Estimates for ideal, clean interfaces

According to surrogate r2SCAN+rVV10, Fm-3m Al(110) on a P4/nmm CaHCl(001) substrate (remark: this method failed a lab check: work of separation) has a work of separation per unit area of 0.23 J/m2.
According to surrogate r2SCAN+rVV10, Pm-3m Ti3InN(110) on a Pnma Sr3GeO(100) substrate (remark: this method failed a lab check: work of separation) has a work of separation per unit area of 1.8 J/m2.
At the surrogate r2SCAN+rVV10 level, Fm-3m Au(100) on Fd-3m SrPd2(100) shows a work of separation per unit area of 2.59 J/m2.
At the surrogate r2SCAN+rVV10 level, P63/mmc NiSb(10-10) on a Fm-3m ZrB12(100) substrate shows a work of separation per unit area of 1.64 J/m2.
According to surrogate r2SCAN+rVV10, P4/mcc NbTe4(111) on a Fm-3m ZrN(100) substrate has a work of separation per unit area of 1.25 J/m2.
At the surrogate r2SCAN+rVV10 level, I4/mcm CuAl2(110) on an Im-3m Cs(111) substrate shows a work of separation per unit area of 0.88 J/m2.
At the surrogate r2SCAN+rVV10 level, Im-3m W(100) on a Fm-3m CaSe(100) substrate (remark: this method failed a lab check: work of separation) shows a work of separation per unit area of 1.29 J/m2.
According to surrogate r2SCAN+rVV10, P6/mmm YGa2(0001) on a Cmc21 Si2N2O(100) substrate (remark: this method failed a lab check: work of separation) has a work of separation per unit area of 3.88 J/m2.
According to surrogate r2SCAN+rVV10, P63/mmc Ta2AlC(0001) on a R-3c Al2O3(0001) substrate (remark: this method failed a lab check: work of separation) has a work of separation per unit area of 1.49 J/m2.
At the surrogate r2SCAN+rVV10 level, Fm-3m PtIn2(111) on a Pm-3m ThTe(110) substrate shows a work of separation per unit area of 1.56 J/m2.
At the surrogate r2SCAN+rVV10 level, Pm-3m PaIr3(100) on a Fm-3m GeTe(110) substrate (remark: this method failed a lab check: work of separation) shows a work of separation per unit area of 3.17 J/m2.
According to surrogate r2SCAN+rVV10, P6/mmm LaZn5(10-10) on Fm-3m CdF2(111) (remark: this method failed a lab check: work of separation) has a work of separation per unit area of 1.86 J/m2.
At the surrogate r2SCAN+rVV10 level, an Ag(111) coating on SiO2(110) (rutile structure) (remark: this method failed a lab check: a work of adhesion's change between two substrates) shows an interface separation energy of 0.74 J/m2.
At the surrogate r2SCAN+rVV10 level, P-4m2 HgCdTe2(001) [zincblende (100)] on a Fm-3m LaP(100) substrate shows a work of separation per unit area of 0.59 J/m2.
According to surrogate r2SCAN+rVV10, I41/amd LuVO4(100) on a Pbcn MgTe2O5(010) substrate has a work of separation per unit area of 1.07 J/m2.
According to surrogate r2SCAN+rVV10, P63/mmc Mo2GaC(10-10) on a F-43m ScNiSb(110) substrate (remark: this method failed a lab check: work of separation) has a work of separation per unit area of 1.74 J/m2.